Estimates from a network trained on simulations

## K2CeCdO4 [No. 10], (20-1) surface plane, from the bulk band edges
ML-r²SCAN results
IP: 3.80 eV

## C21H16N2 [No. 1], (-111) surface plane, from the bulk band edges
ML-r²SCAN results
IP: 5.24 eV

## YVO4 [P2/c], (010) surface, from the bulk band edges
ML-r²SCAN results
IP: 7.77 eV

## NaY7Ge22N22 [No. 5], (110) surface plane, from the bulk band edges
ML-r²SCAN results
IP: 4.32 eV

## Sc2S3 [No. 12], (10-1) surface plane, from the bulk band edges
ML-r²SCAN results
IP: 5.86 eV

## NaPd2S3 [No. 164], (0001) surface plane, from the bulk band edges
ML-r²SCAN results
IP: 4.33 eV

## Ba10La5As3P2O30 [No. 2], (001) surface plane, from the bulk band edges
ML-HSE06 results
IP: 4.49 eV

## Ga2O3 [P61], (11-20) surface, from the bulk band edges
ML-r²SCAN results
IP: 8.12 eV